Ba3Mo2As4 (space group Pnma) by ML-HSE -> predicted E_g 0.07 eV
Ti2O(VO4)2 (space group C2/m), (10-1) face by ML-r²SCAN -> ionization energy 7.65 eV
amorphous Ge16Si13S61Se10 by ML-r2SCAN+D3 (remark: a learned potential made the glass) -> formation energy per atom (ΔE_f) -0.35 eV atom⁻¹
RbCr(CO3)2 (space group R-3) by ML-r2SCAN+U -> m_h 6.1 m_e
Y3ZrIn8 (space group I4/mmm) by ML-r²SCAN -> Drude plasma energy ħΩ_p 4.10 eV
IrSn/BP(001) Schottky contact by ML-r²SCAN -> interfacial energy γ 0.95 J m-2
ScAl3N4(010) [Cm] [wurtzite (11-20)] on top of NiCl2(0001) [R-3m] by ML-r2SCAN+rVV10 (remark: this method failed a lab check) -> interfacial work of separation 0.35 J m-2
GeSiTe glass (atomic ratio Ge:Si:Te = 27:18:55) by ML-r2SCAN+D3 (remark: a learned potential made the glass) -> formation energy per atom (ΔE_f) 0.06 eV atom⁻¹
PtO2(100) [Pnnm] on top of Ba2CaWO6(112) [I4/m], fit 3 by ML-r2SCAN+rVV10 (remark: this method failed a lab check) -> interfacial work of separation 2.12 J m-2
In25.6Si12O62.4 glass by ML-r2SCAN+rVV10 (remark: a learned potential made the glass) -> volumetric mass density 5.46 g/cm³
La20.7Ti19.1O42.1N18.1 glass by ML-r2SCAN+rVV10 (remark: a learned potential made the glass) -> elastic modulus 98 GPa
Al29.3Si7.9B6.6O29.8N26.5 glass by ML-r²SCAN (remark: a learned potential made the glass) -> static relative permittivity ε_r 8.4
Y9GeAsS7 (space group Cmmm), S migration by the vacancy mechanism, path: the easiest by ML-r2SCAN on a learned potential's paths -> migration energy 2.69 eV
NbN(100) [Fm-3m]/Ca4P2O(001) [I4/mmm] interface by ML-r2SCAN+rVV10 with HSE06 band edges (remark: this method failed a lab check) -> Schottky barrier Φ_n 0.40 eV
Sr3Zn3Fe2CoGe3 (space group P-4) by ML-HSE -> predicted E_g 0.00 eV
Mo, dilute Cr dopant by ML-r²SCAN -> enthalpy of dissolution of the solute from its elemental form 0.20 eV